Learned estimates of DFT results for real and hypothetical materials (not simulated directly)

Calculations on orthorhombic Al5Pd4Ba2 (Fmmm, orthorhombic) with ML-DFT-r2SCAN yield a K_0 of 73 GPa.

Calculations on CaInN (P4/nmm) with ML-DFT-r2SCAN yield a formation enthalpy of -0.7 eV/atom.

With ML-RPBE, we obtain for the (101) surface of TbPtGe (Pnma) an energy of adsorption of CO (GGA-RPBE) of -1.0 eV.

Calculations on a neutral Y vacancy in Y3RuAl3Sn2 (P-62m) (Y-rich) with ML-DFT-r2SCAN yield a ΔE_f of 3.6 eV.

With ML-DFT-HSE06, we obtain for amorphous Si64Al21Mg10Sc5 oxide (remark: a learned potential made the glass) an estimated bandgap with tail states of 5.7 eV.

Calculations on the (100) facet of monoclinic URbO3Cl (P2_1/m, monoclinic) with ML-DFT-r2SCAN yield a surface energy of 0.2 J/m2.

With ML-r2SCAN+U, we obtain for Cu3NiO6 (C2/m) an estimated band-gap energy of 0.1 eV.

With ML-DFT-r2SCAN, we obtain for tetragonal Sn2Ru4NbY (P4/mmm, tetragonal) a bare plasma frequency ω_pl of 1.3 eV.